crystal & space group & system & functional & remark & result \\
\hline
AgLaTe2 & P21/c, no. 14 & - & ML-r2SCAN+rVV10 & - & vib. free energy (50 K) 15.6 meV atom⁻¹ \\
Cs3Fe3Se2O12 & P3 & neutral O vacancy & ML-r2SCAN+rVV10 & - & net moment change per monovacancy (ΔM_vac) 0.000 μB \\
Ni3Si2Zr & C2/m, no. 12 & - & ML-r²SCAN & probably metallic, and in good metals electrons carry most of the heat & glass limit of κ_lat 1.40 W/mK \\
BaIn6Pt4 & I-42m, no. 121 & - & ML-r²SCAN & - & SOC-corrected cohesive energy 3.96 eV per atom \\